ML-r2SCAN gives BeIr on a ZrO2 substrate (remark: a learned potential made the glass; this method failed a lab check) an effective work function (EWF) of 4.22 eV. ML-r2SCAN gives largely disordered Ta3Ba on amorphous SiO2 (remark: a learned potential made the glass; this method failed a lab check) an effective work function (EWF) of 2.85 eV. ML-r2SCAN gives NbY on an Al2O3 substrate (remark: a learned potential made the glass; this method failed a lab check) an effective work function (EWF) of 3.39 eV. ML-r2SCAN predicts that crystalline Zr3MoC4 on an Al2O3 substrate, with 7 O/nm² at the interface (remark: a learned potential made the glass; this method failed a lab check) has an effective work function (EWF) of 4.38 eV. ML-r2SCAN predicts that crystalline Hf3AlC4 on amorphous ZrO2 (remark: a learned potential made the glass; this method failed a lab check) has an effective work function (EWF) of 3.69 eV. ML-r2SCAN gives crystalline Ta3Ni on an Al2O3 substrate, with 7 O/nm² at the interface (remark: a learned potential made the glass; this method failed a lab check) an effective work function (EWF) of 4.12 eV. ML-r2SCAN predicts that BiNb on a HfO2 substrate (remark: a learned potential made the glass; this method failed a lab check) has an effective work function (EWF) of 4.30 eV. ML-r2SCAN predicts that crystalline Cu3Pd on an Al2O3 substrate, with 2 O/nm² at the interface (remark: a learned potential made the glass; this method failed a lab check) has an effective work function (EWF) of 5.55 eV. ML-r2SCAN predicts that Al3V on amorphous ZrO2 (remark: a learned potential made the glass; this method failed a lab check) has an effective work function (EWF) of 3.67 eV. ML-r2SCAN predicts that crystalline Ru3Zr on an Al2O3 substrate, with 4.5 O/nm² at the interface (remark: a learned potential made the glass; this method failed a lab check) has an effective work function (EWF) of 4.51 eV. ML-r2SCAN predicts that crystalline Hf3Nb on an Al2O3 substrate (remark: a learned potential made the glass; this method failed a lab check) has an effective work function (EWF) of 3.65 eV. ML-r2SCAN predicts that CdRu on a HfSiO4 substrate (remark: a learned potential made the glass; this method failed a lab check) has an effective work function (EWF) of 4.02 eV. ML-r2SCAN predicts that largely disordered CaTi on a HfO2 substrate (remark: a learned potential made the glass; this method failed a lab check) has an effective work function (EWF) of 3.34 eV. ML-r2SCAN gives Sb3Pt on a HfO2 substrate (remark: a learned potential made the glass; this method failed a lab check) an effective work function (EWF) of 4.77 eV. ML-r2SCAN predicts that largely disordered AgOs on a HfO2 substrate, with 2 O/nm² at the interface (remark: a learned potential made the glass; this method failed a lab check) has an effective work function (EWF) of 4.68 eV. ML-r2SCAN gives crystalline NiSr on amorphous HfO2 with 4.5 O/nm² between them (remark: a learned potential made the glass; this method failed a lab check) an effective work function (EWF) of 3.45 eV. ML-r2SCAN gives Mo3Ag on a ZrO2 substrate (remark: a learned potential made the glass; this method failed a lab check) an effective work function (EWF) of 3.98 eV. ML-r2SCAN predicts that Tc3Be on amorphous ZrO2 (remark: a learned potential made the glass; this method failed a lab check) has an effective work function (EWF) of 4.19 eV. ML-r2SCAN gives Be3Lu on amorphous ZrO2 (remark: a learned potential made the glass; this method failed a lab check) an effective work function (EWF) of 3.62 eV. ML-r2SCAN predicts that Ir3Bi on a HfSiO4 substrate (remark: a learned potential made the glass; this method failed a lab check) has an effective work function (EWF) of 4.56 eV. ML-r2SCAN predicts that Be3Cu on a HfO2 substrate (remark: a learned potential made the glass; this method failed a lab check) has an effective work function (EWF) of 3.55 eV. ML-r2SCAN predicts that crystalline Ru3Ti on amorphous HfO2 with 4.5 O/nm² between them (remark: a learned potential made the glass; this method failed a lab check) has an effective work function (EWF) of 4.51 eV. ML-r2SCAN predicts that RuW on a HfSiO4 substrate (remark: a learned potential made the glass; this method failed a lab check) has an effective work function (EWF) of 4.38 eV. ML-r2SCAN predicts that BaMo on a ZrO2 substrate (remark: a learned potential made the glass; this method failed a lab check) has an effective work function (EWF) of 3.56 eV.